Approximate values: calculated results with some random noise added.

For B for Si in plane 1 (site 3, with 4 Ti and 2 Si as neighbours) at a contact of amorphous Ti0.50(Si,Ge)0.50 on Si0.5Ge0.5, sample 6, approximate r2SCAN (VASP, relaxed) gives the shift of the electron barrier as about 0.08 eV.
According to approximate r2SCAN (VASP, relaxed), the shift of the electron barrier for the Al-doped a-Ti₀.₃₃Si₀.₆₇/Si contact (sample 1, dopant on Si site 3 in plane 2, with 4 Si neighbors) equals 0.16 eV.
Here the shift of the electron barrier for the arsenic interstitial at site 3 (1 Hf and 5 Si neighbours) in an amorphous Hf₀.₅₀Si₀.₅₀ contact layer on silicon (sample 4) is given by approximate HSE06+SOC as about -0.10 eV.
The approximate r2SCAN (Ansatz, unrelaxed, k points: 4) number for the shift of the electron barrier of P_Si at the a-Ni₀.₅₀(Si,Ge)0.50/Si₀.₅Ge₀.₅ contact (sample 4, plane 2, site 1, neighbours: 3 Ge, 1 Si) is -0.3 eV.
At the approximate HSE06 (VASP, unrelaxed, k points: 2) level, the shift of the electron barrier for substitutional C on Si site 3 (3 Co and 2 Si neighbors) in layer 1 of the a-Co₀.₅₀Si₀.₅₀/Si interface (sample 4) is 0.05 eV.
The approximate HSE06+SOC data give the shift of the electron barrier for the Se impurity occupying Si site 2 in layer 2 of an amorphous Ti₀.₅₀(Si,Ge)0.50 contact to Si₀.₅Ge₀.₅ (2 Ge and 2 Si neighbors, wide sample 7) as -0.2 eV.
According to approximate r2SCAN (VASP, relaxed, force limit: 0.01), the shift of the electron barrier for the P-on-Si substitution with 2 Ti, 1 Ge and 2 Si neighbours at the a-Ti₀.₆₂(Si,Ge)0.38-on-Si₀.₅Ge₀.₅ contact (layer 1, site 3, sample 1) equals -0.14 eV.
For the B-doped a-Ni₀.₅₀Si₀.₅₀/Si contact (sample 3, dopant on Si site 1 in plane 1, with 4 Si neighbors), the shift of the electron barrier at the approximate r2SCAN (Ansatz, unrelaxed, k points: 2) level of theory is about 0.1 eV.
Estimated shift of the electron barrier for the S-doped a-Ti₀.₅₀Si₀.₅₀/Si contact (sample 14, dopant on Si site 1 in plane 2, with 4 Si neighbors) (approximate r2SCAN (VASP, unrelaxed)): -0.28 eV.
With approximate HSE06+SOC, the shift of the electron barrier for substitutional Se on Si site 3, coordinated by 6 Ti and 1 Si, on the film side of the interface between Si and amorphous Ti₀.₅₀Si₀.₅₀ (wide sample 8) is about 0.10 eV.
We report the approximate HSE06+SOC shift of the electron barrier for the As impurity occupying Si site 11 in the amorphous Ti₀.₅₀Si₀.₅₀ contact film on Si (sample 14, neighbouring atoms: 8 Ti and 1 Si) as 0.13 eV.
For substitutional P on Ge site 6 (7 Ti, 1 Ge and 1 Si neighbors) in the amorphous Ti₀.₅₀(Si,Ge)0.50 contact film on Si₀.₅Ge₀.₅ (sample 4), approximate r2SCAN (VASP, relaxed) gives the shift of the electron barrier as 0.07 eV.
The entry for the boron impurity in a cavity of the amorphous Ti₀.₅₀(Si,Ge)0.50 overlayer at its contact with the Si₀.₅Ge₀.₅ substrate (site 2, neighbouring 3 Ti, 2 Ge and 4 Si, sample 16) records the approximate r2SCAN (VASP, unrelaxed, k points: 2) shift of the electron barrier as -0.2 eV.
